# Values estimated by a neural network

HfSi2(010) (Cmcm)/ThP(100) (Fm-3m) interface, fit 2; ML-r2SCAN+rVV10 (remark: this method failed a lab check); separation work: 2.24 J m-2
Cu2 Ni1 Rh2 (C2/m, monoclinic); ML-DFT (r2SCAN); enthalpy of formation: 0.05 eV/atom
cobalt arsenic sulfide (CoAsS) (P213, cubic), vacancy-mediated S self-diffusion, ion charge: -2, path: the easiest; ML-r2SCAN on a learned potential's paths; migration barrier: 3.19 eV
Cd4 Cl12 Na1 Rb3 (Pm, monoclinic), (100) facet; ML-r2SCAN+rVV10; surface energy per unit area: 0.36 J m-2
a-Al0.6Si0.3Ti0.1Ox; ML-r2SCAN+rVV10 (remark: a learned potential made the glass); ΔEf: -3.12 eV/atom
Cu host with Rh solute at T = 800 K; ML-DFT (r2SCAN); Gibbs energy of GB segregation: -0.13 eV
R3c Ag3AsSe3(11-20) on Fm-3m PbSe(100); ML-r2SCAN+rVV10 with HSE06 band edges; hole barrier from Ag3AsSe3 into PbSe: -0.04 eV
Cu1 F7 Sr2 (C2/c, monoclinic), Zn in an interstitial position; an ML model of the study of a defect (r2SCAN, against HSE06's band edges) (remark: further charges may be stable); ΔEf of the defect at midgap under optimal growth conditions for its formation: 0.68 eV
NbSi2 on a Ga2AsP(001) substrate; ML-DFT (r2SCAN); interface energy: 1.44 J m-2
As1 N1 Zn2 (Pca21, orthorhombic); ML-hybrid DFT (HSE06); predicted energy band gap: 0.71 eV
a-Te0.54Se0.35Ge0.11; ML-r2SCAN with HSE06's shift (remark: a learned potential made the glass; this method failed a lab check); predicted band gap energy by the Tauc method: 0.79 eV
copper (Cu), Ni in dilute solid solution; ML-DFT (r2SCAN); solution energy E_sol (elemental solute reference): 0.08 eV
amorphous zirconium hafnium oxynitride (Zr0.73Hf0.27O1.854N0.098); ML-DFT (r2SCAN) (remark: a learned potential made the glass); static relative permittivity εr: 23.4
CeO2(110) (Fm-3m)/HfO2(101) (P42/nmc) heterojunction; ML-r2SCAN+rVV10 with HSE06 band edges; hole barrier from CeO2 into HfO2: 0.01 eV
Ba1 Pd3 Si5 (R3m, rhombohedral), (11-20) facet; ML-DFT (r2SCAN); surface energy per unit area: 0.90 J m-2
amorphous W53Si24Ge23 oxide; ML-r2SCAN+rVV10 (remark: a learned potential made the glass); ΔEf: -2.25 eV/atom
double-layer TiNbSe4; ML-r2SCAN+rVV10 (remark: this method failed a lab check); interfacial work of separation: 0.356 J m-2
AgAlSe2(101) (I-42d) contacted by TiRu(110) (Pm-3m); ML-r2SCAN+rVV10 with HSE06 band edges (remark: this method failed a lab check); n-type Schottky barrier height: 0.69 eV
Ca8 K1 O24 Rb1 Sb6 (R3, rhombohedral); ML-DFT (r2SCAN); predicted energy band gap: 3.43 eV
H2 In1 O8 P2 Rb1 (P-1, triclinic); ML-DFT (r2SCAN); effective mass of a hole (m*h): 8.5 m_0
Fe1 Pt2 Ru1 (P4/mmm, tetragonal), (101) facet; ML-DFT (r2SCAN); surface energy per unit area: 2.33 J m-2
Ca0.5Pb0.5Zr0.5Sn0.5O3/SrHfO3 on LaAlO3(001); an ML model of a dielectric-dependent hybrid+SOC (remark: this method failed a lab check); electron barrier from Ca0.5Pb0.5Zr0.5Sn0.5O3 into SrHfO3: 0.57 eV
tin(IV) nitride (Sn3N4) (Fd-3m, cubic), Sn-on-N antisite defect; ML-hybrid DFT (HSE06) (remark: further charges may be stable); (+/0) thermodynamic transition level above the valence band edge: 1.63 eV
ScNi on a 4H-SiC(000-1) substrate; ML-DFT (r2SCAN); interface energy: 1.08 J m-2